Properties predicted by machine learning for known or invented materials (not first-principles results).

K2PbSi3O9 (#119)
functional: ML-r²SCAN
electron mass (in the ab plane): 0.75 m_e

MgCdCuPt3O9 (#143)
functional: ML-r2SCAN+U
electron mass (in the ab plane): 8.8 m_e

Bi4MgSe7 (#164)
functional: ML-r2SCAN+rVV10
electron mass (in the ab plane): 0.163 m_e

Pu2ScVCr4O16 (I-4)
functional: ML-r²SCAN
electron mass (in the ab plane): 9.7 m_e

Zr(HPO3)2 (#164)
functional: ML-r2SCAN+rVV10
electron mass (in the ab plane): 0.82 m_e

SiSeF8 (#82)
functional: ML-r2SCAN+rVV10
electron mass (in the ab plane): 3.7 m_e

Li2Mg3Si2 (R3m)
functional: ML-r²SCAN
electron mass (in the ab plane): 0.30 m_e

Sr2BHO3 (#107)
functional: ML-r²SCAN
electron mass (in the ab plane): 0.76 m_e

Mg2ZnP2 (#156)
functional: ML-r²SCAN
electron mass (in the ab plane): 0.32 m_e

C12H9O3PHf (#161)
functional: ML-r2SCAN+rVV10
electron mass (in the ab plane): 4.8 m_e

Ni2IBr3 (#164)
functional: ML-r2SCAN+U+rVV10
electron mass (in the ab plane): 2.53 m_e

Bi2Te2ICl (#156)
functional: ML-r2SCAN+rVV10
electron mass (in the ab plane): 0.245 m_e

Rb2Th(NdO3)2 (R-3m)
functional: ML-r²SCAN
electron mass (in the ab plane): 0.64 m_e

La2HfNiO6 (#148)
functional: ML-r2SCAN+U
electron mass (in the ab plane): 11.0 m_e

CsInCl2F2 (P4/mmm)
functional: ML-r2SCAN+rVV10
electron mass (in the ab plane): 0.52 m_e

KBaAgGeS4 (#82)
functional: ML-r²SCAN
electron mass (in the ab plane): 0.40 m_e

TlPb2Cl5 (I4/mcm)
functional: ML-r2SCAN+rVV10
electron mass (in the ab plane): 0.52 m_e

K2Ba3Te3HO14 (#166)
functional: ML-r²SCAN
electron mass (in the ab plane): 4.0 m_e

K4LaCe3Te8 (#166)
functional: ML-r2SCAN+rVV10
electron mass (in the ab plane): 18.7 m_e

Cs2LiP (P63/mmc)
functional: ML-r2SCAN+rVV10
electron mass (in the ab plane): 0.30 m_e

Ca3Ga2Cr12Se24 (#119)
functional: ML-r²SCAN
electron mass (in the ab plane): 0.43 m_e

Ge18H6Mg3O12 (#148)
functional: ML-r2SCAN+rVV10
electron mass (in the ab plane): 0.63 m_e

W2SSe3 (#187)
functional: ML-r2SCAN+rVV10
electron mass (in the ab plane): 0.40 m_e

Sr2OF2 (P42/nmc)
functional: ML-r²SCAN
electron mass (in the ab plane): 0.52 m_e

LiBaBiBr6 (P312)
functional: ML-r2SCAN+rVV10
electron mass (in the ab plane): 0.97 m_e

Tl2BiInBr6 (#146)
functional: ML-r2SCAN+rVV10
electron mass (in the ab plane): 0.93 m_e

Ni3TiSb2(SeB4)6 (#146)
functional: ML-r2SCAN+U
electron mass (in the ab plane): 0.79 m_e

Ba3CuPtO6 (#167)
functional: ML-r²SCAN
electron mass (in the ab plane): 18.2 m_e

Cs2NaCrH6 (#164)
functional: ML-r²SCAN
electron mass (in the ab plane): 1.33 m_e

Cs2Ti(AsO4)2 (#147)
functional: ML-r²SCAN
electron mass (in the ab plane): 3.1 m_e

Rb3BiV2O8 (P-3m1)
functional: ML-r²SCAN
electron mass (in the ab plane): 2.56 m_e

GeSc2Se4 (R-3m)
functional: ML-r2SCAN+rVV10
electron mass (in the ab plane): 0.52 m_e